Properties predicted by machine learning for real and hypothetical materials (not simulated directly).

crystal, method, remark, energy of formation [eV per atom]
a-Si0.26Te0.39Se0.35, ML-r2SCAN+rVV10, a learned potential made the glass, -0.16
"a-SiBOxNy (Si:B = 51:49, O:N = 22:78)", ML-r2SCAN+rVV10, a learned potential made the glass, -1.33
amorphous Ni67N33, ML-DFT-r2SCAN, a learned potential made the glass, 0.21
amorphous C43Hf37N13O7 at 2.547 g/cm³, ML-r2SCAN+rVV10, a learned potential made the glass, -1.03
a-Si0.98Ge0.02O2, ML-r2SCAN+rVV10, a learned potential made the glass, -2.95
a-Ta0.81Zr0.15La0.04O2.385, ML-r2SCAN+rVV10, a learned potential made the glass, -3.14
a-Ga0.33Te0.11Se0.18S0.38, ML-r2SCAN+rVV10, a learned potential made the glass, -0.49
a-Sn0.58In0.18Si0.14Ge0.1O1.91, ML-r2SCAN+rVV10, a learned potential made the glass, -1.90
amorphous Ta25In13Sb13Se49, ML-r2SCAN+rVV10, a learned potential made the glass, -0.54
"a-TiAlBOxNy (Ti:Al:B = 66:20:14, O:N = 50:50)", ML-r2SCAN+rVV10, a learned potential made the glass, -2.24
amorphous Hf59La41 oxynitride with 10% N, ML-r2SCAN+rVV10, a learned potential made the glass, -3.54
"a-H-B (32 at.% B, balance H, 2.168 g/cc)", ML-r2SCAN+rVV10, a learned potential made the glass, -0.18